These calculated values have been blurred a little, so none is exact.

We consider O solute in Ru at 400 K, for which the approximate DFT-r2SCAN Gibbs free energy of grain boundary segregation is -1.4 eV.
The approximate DFT-HSE06 metastable charge-state transition level (2+/+) referenced to the VBM for the fluorine–scandium complex (FN–ScGa) in wurtzite GaN (No. 186) is about 2.30 eV.
Question: For N on O's site next to Sr on Hf's site in HfO2 (Pca21), what is the minimum energy found with respect to the nearest pair for charge -3 and defect–defect distance 4.59 Å in approximate DFT-r2SCAN? Answer: -0.5 eV.
Checked the approximate r2SCAN (Ansatz, on VASP's structure, k points: 4) energy change on segregation from the bulk for Se_Si at the a-Pt$_{0.50}$Si$_{0.50}$/Si contact (plane 1, site 1, 4 Si neighbours, sample 1) and got about -1.33 eV.
With the approximate PBE0 functional, the binding energy of the complex (positive means attraction) for Ta$_\text{Hf}^{+}$ + N$_\text{i}^{+}$ → (Ta$_\text{Hf}$-N$_\text{i}$)$^{2+}$ for Ta on Hf's site next to interstitial N in monoclinic HfO2 (P21/c) (remark: Ta_Hf–N_i can rearrange into a lower defect; N_i can rearrange into a lower defect) works out to about -0.1 eV.
